Compound & Method & Remark & Electron barrier [eV] \\
\hline
single-layer tungsten diselenide/rhodium(100) interface & ML-r2SCAN+rVV10 with HSE06 band edges & this method failed a lab check & 1.0 \\
single-layer platinum disulfide/aluminum(100) interface & ML-r2SCAN+rVV10 with HSE06 band edges & this method failed a lab check & 1.1 \\
monolayer arsenene on CoSi2(111) & ML-r2SCAN+rVV10 with HSE06 band edges & this method failed a lab check & 0.8 \\
single-layer zirconium trisulfide/gold(100) interface & ML-r2SCAN+rVV10 with HSE06 band edges & this method failed a lab check & 0.2 \\
single-layer bismuth selenide/niobium disulfide interface & ML-r2SCAN+rVV10 with HSE06 band edges & this method failed a lab check & 0.5 \\
single-layer tin monosulfide/zirconium carbide (100) interface & ML-r2SCAN+rVV10 with HSE06 band edges & this method failed a lab check & 1.2 \\
monolayer phosphorene on RhTe2 & ML-r2SCAN+rVV10 with HSE06 band edges & this method failed a lab check & 1.1 \\
single-layer zirconium disulfide/ruthenium dioxide (110) interface & ML-r2SCAN+rVV10 with HSE06 band edges & this method failed a lab check & 0.6 \\
monolayer ZrSe2 on Ag(111) & ML-r2SCAN+rVV10 with HSE06 band edges & this method failed a lab check & 0.2 \\
monolayer antimonene on Pt3Sn(111) & ML-r2SCAN+rVV10 with HSE06 band edges & this method failed a lab check & 0.8 \\
single-layer zirconium nitride chloride/tantalum diselenide interface & ML-r2SCAN+rVV10 with HSE06 band edges & this method failed a lab check & 1.0 \\
single-layer zirconium trisulfide/iridium ditelluride interface & ML-r2SCAN+rVV10 with HSE06 band edges & this method failed a lab check & 0.4 \\